Surrogate-model predictions

estimated HSE06 run on 3C-SiC (space group F-43m), Cl occupying one C site next to Cl substituting for C finished: energy gain upon Cl_C(+2) + Cl_C(+2) → Cl_C–Cl_C(+4) = -0.93 eV
estimated HSE06 run on diamond cubic Si (space group Fd-3m), S at a site normally held by Si paired with substitutional Mg on the Si site at nearest-neighbour distance finished: energy lowering upon pairing, Mg_Si(-1) + S_Si(+2) → Mg_Si–S_Si(+1) = 2.26 eV
ML-HSE06 run on monoclinic HfO2, complex of F on the O site and substitutional Si on the O sublattice finished: binding energy (positive if they attract) (Fermi level at the conduction band's bottom) = 0.73 eV
ML-estimated HSE06 run on sapphire (Al2O3), As_O-N_i complex finished: binding energy of the 0 complex = 1.54 eV